A fitted model's guesses for materials that may not exist (not first-principles results)

AlGaN₂ (0001)/zirconium monoarsenide interface by ML-r2SCAN with HSE06 band edges (remark: this method failed a lab check) → Schottky barrier Φ_n 1.55 eV
Ga₂AsP (001)/TaRu interface by ML-r2SCAN with HSE06 band edges (remark: this method failed a lab check) → Schottky barrier Φ_n 1.03 eV
germanium (111)/PdGa₅ interface by ML-r2SCAN with HSE06 band edges (remark: this method failed a lab check) → Schottky barrier Φ_n 0.69 eV
Mo3Ge on 6H-SiC(000-1) by ML-r2SCAN with HSE06 band edges (remark: this method failed a lab check) → Schottky barrier Φ_n 1.26 eV
diamond (001)/TiFe₂Ga interface by ML-r2SCAN with HSE06 band edges (remark: this method failed a lab check) → Schottky barrier Φ_n 3.95 eV
SiGe (001)/titanium trialuminide interface by ML-r2SCAN with HSE06 band edges (remark: this method failed a lab check) → Schottky barrier Φ_n 0.49 eV
zinc oxide (000-1)/NbRh interface by ML-r2SCAN with HSE06 band edges (remark: this method failed a lab check) → Schottky barrier Φ_n 0.03 eV
gallium nitride (000-1)/titanium digermanide interface by ML-r2SCAN with HSE06 band edges (remark: this method failed a lab check) → Schottky barrier Φ_n 0.79 eV
ScCu on ZnO(10-10) by ML-r2SCAN with HSE06 band edges (remark: this method failed a lab check) → Schottky barrier Φ_n -0.28 eV
H-terminated diamond (001)/titanium trialuminide interface by ML-r2SCAN with HSE06 band edges (remark: this method failed a lab check) → Schottky barrier Φ_n 4.90 eV
gallium nitride (000-1)/titanium diboride interface by ML-r2SCAN with HSE06 band edges (remark: this method failed a lab check) → Schottky barrier Φ_n 0.14 eV
silicon (001)/Nb₃Ir interface by ML-r2SCAN with HSE06 band edges (remark: this method failed a lab check) → Schottky barrier Φ_n 0.40 eV
c-BN (110)/vanadium monoboride interface by ML-r2SCAN with HSE06 band edges (remark: this method failed a lab check) → Schottky barrier Φ_n 3.12 eV
silicon (001)/dimolybdenum nitride interface by ML-r2SCAN with HSE06 band edges (remark: this method failed a lab check) → Schottky barrier Φ_n 0.56 eV
RhSb on Ge(111) by ML-r2SCAN with HSE06 band edges (remark: this method failed a lab check) → Schottky barrier Φ_n 0.66 eV
PdGa on β-Ga2O3(-201) by ML-r2SCAN with HSE06 band edges (remark: this method failed a lab check) → Schottky barrier Φ_n 0.68 eV
InGaP₂ (110)/PtZn interface by ML-r2SCAN with HSE06 band edges (remark: this method failed a lab check) → Schottky barrier Φ_n 0.84 eV
zinc oxide (10-10)/vanadium nitride interface by ML-r2SCAN with HSE06 band edges (remark: this method failed a lab check) → Schottky barrier Φ_n -0.07 eV
ScNiGa2 on GaN(000-1) by ML-r2SCAN with HSE06 band edges (remark: this method failed a lab check) → Schottky barrier Φ_n 0.74 eV
Sn on N-terminated diamond(001) by ML-r2SCAN with HSE06 band edges (remark: this method failed a lab check) → Schottky barrier Φ_n 3.36 eV
boron arsenide (001)/HfRh₃ interface by ML-r2SCAN with HSE06 band edges (remark: this method failed a lab check) → Schottky barrier Φ_n 1.35 eV
Pt2Si on ZnO(10-10) by ML-r2SCAN with HSE06 band edges (remark: this method failed a lab check) → Schottky barrier Φ_n -0.06 eV
gallium antimonide (110)/Nb₃Os interface by ML-r2SCAN with HSE06 band edges (remark: this method failed a lab check) → Schottky barrier Φ_n 0.32 eV
InGaAs₂ (110)/scandium monosilicide interface by ML-r2SCAN with HSE06 band edges (remark: this method failed a lab check) → Schottky barrier Φ_n -0.19 eV